Surrogate-model predictions

When a monoclinic As2S3 (010)/orthorhombic InS (010) junction is calculated with ML-predicted r2SCAN+rVV10, the work of separation W_sep is 0.23 J m-2.

When an orthorhombic LaYO3 (100)/half-Heusler NdPdBi (110) junction is calculated with ML-predicted r2SCAN+rVV10, the work of separation W_sep is 1.33 J m-2.

We ran ML-predicted r2SCAN+rVV10 on a face-centered cubic Pd (100)/B2 PrHg (110) junction and found that its work of separation W_sep is 3.82 J m-2.

When an α-Co2Si (100)/half-Heusler LiAlGe (110) junction is calculated with ML-predicted r2SCAN+rVV10 (remark: this method failed a lab check: work of separation), the work of separation W_sep is 3 J m-2.

When Cmcm ScSi(001) on P42/mnm MgH2(100) is calculated with ML-predicted r2SCAN+rVV10 (remark: this method failed a lab check: work of separation), the work of separation W_sep is 1.13 J m-2.

We ran ML-predicted r2SCAN+rVV10 on the Tl (0001)/B-terminated VB2 (0001) interface (remark: this method has passed no lab check, and failed one on pairs that react) and found that its work of separation W_sep is 1.58 J m-2.

We ran ML-predicted r2SCAN+rVV10 on an orthorhombic ScSi (111)/orthorhombic FeAl6 (100) junction and found that its work of separation W_sep is 2.24 J m-2.

We ran ML-predicted r2SCAN+rVV10 on a WC-type ZrTe (11-20)/hexagonal Hf5Si3 (0001) junction and found that its work of separation W_sep is 2.7 J m-2.

We ran ML-predicted r2SCAN+rVV10 on an orthorhombic Cu2ZnSiS4 (110)/orthorhombic Ag2SO4 (001) junction and found that its work of separation W_sep is 0.65 J m-2.

When the Pt (001)/InTaO4 (−111) interface is calculated with ML-predicted r2SCAN+rVV10 (remark: this method failed a lab check: a work of adhesion's change between two substrates), the work of separation W_sep is 1.28 J m-2.

When a tetragonal ZnGa2Se4 (100)/tetragonal TmOI (001) junction is calculated with ML-predicted r2SCAN+rVV10, the work of separation W_sep is 0.15 J m-2.

We ran ML-predicted r2SCAN+rVV10 on a defect chalcopyrite ZnIn2Te4 (001)/tetragonal AgGaSe2 (101) junction and found that its work of separation W_sep is 0.58 J m-2.

When the Nb (110)/NiGe (011) interface is calculated with ML-predicted r2SCAN+rVV10 (remark: this method has passed no lab check, and failed one on pairs that react), the work of separation W_sep is 3.39 J m-2.

We ran ML-predicted r2SCAN+rVV10 on Cmcm YSi(001) on P63mc ZnO(10-10) (remark: this method failed a lab check: work of separation) and found that its work of separation W_sep is 2.39 J m-2.

When La(111) on Ca-ended CaSnO3(010) (orthorhombic perovskite structure) is calculated with ML-predicted r2SCAN+rVV10 (remark: this method failed a lab check: a work of adhesion's change between two substrates), the work of separation W_sep is 1.46 J m-2.

We ran ML-predicted r2SCAN+rVV10 on a hexagonal LaGa2 (0001)/CuAu-type NbIr (100) junction and found that its work of separation W_sep is 3.77 J m-2.

When a cubic ScS (100)/tetragonal Ta2B (211) junction is calculated with ML-predicted r2SCAN+rVV10, the work of separation W_sep is 2.22 J m-2.

When a cubic ScSb (100)/cubic OsSi (100) junction is calculated with ML-predicted r2SCAN+rVV10 (remark: this method failed a lab check: work of separation), the work of separation W_sep is 2.45 J m-2.

When a pyrite-type PdSb2 (110)/hexagonal NiSb (10-11) junction is calculated with ML-predicted r2SCAN+rVV10, the work of separation W_sep is 2.13 J m-2.

We ran ML-predicted r2SCAN+rVV10 on a trigonal Si3N4 (10-10)/cubic GaN (110) junction and found that its work of separation W_sep is 2.52 J m-2.

We ran ML-predicted r2SCAN+rVV10 on a hexagonal WC (10-10)/cubic NaBr (100) junction (remark: this method failed a lab check: work of separation) and found that its work of separation W_sep is 0.33 J m-2.

When a hexagonal Ru (10-10)/orthorhombic MoP2 (010) junction is calculated with ML-predicted r2SCAN+rVV10, the work of separation W_sep is 3.68 J m-2.

When Im-3m W(110) on P21/m Bi2In4S9(001) is calculated with ML-predicted r2SCAN+rVV10 (remark: this method failed a lab check: work of separation), the work of separation W_sep is 2.64 J m-2.

When a body-centered cubic V (100)/cubic BaMoO3 (100) junction is calculated with ML-predicted r2SCAN+rVV10, the work of separation W_sep is 3.95 J m-2.

We ran ML-predicted r2SCAN+rVV10 on an orthorhombic BaPd (010)/orthorhombic V6Si5 (110) junction and found that its work of separation W_sep is 1.98 J m-2.

We ran ML-predicted r2SCAN+rVV10 on Pm-3m BaMoO3(100) on P63/mmc MnAs(10-10) and found that its work of separation W_sep is 1.09 J m-2.

We ran ML-predicted r2SCAN+rVV10 on Fm-3m PbS(110) on P63/mmc InGaO3(0001) and found that its work of separation W_sep is 0.57 J m-2.

When a Cu3Au-type NbIr3 (100)/tetragonal CuAlSe2 (101) junction is calculated with ML-predicted r2SCAN+rVV10 (remark: this method failed a lab check: work of separation), the work of separation W_sep is 2.37 J m-2.

When Pbcn W2C(010) on C2/m TaAs2(20-1) is calculated with ML-predicted r2SCAN+rVV10, the work of separation W_sep is 3.37 J m-2.

When an orthorhombic BaAu2P4 (001)/tetragonal NiF2 (110) junction is calculated with ML-predicted r2SCAN+rVV10, the work of separation W_sep is 0.62 J m-2.

When a cubic RuAl (100)/monoclinic HfTe3 (001) junction is calculated with ML-predicted r2SCAN+rVV10, the work of separation W_sep is 3.05 J m-2.

When an orthorhombic WP2 (010)/hexagonal CuS (0001) junction is calculated with ML-predicted r2SCAN+rVV10, the work of separation W_sep is 1.22 J m-2.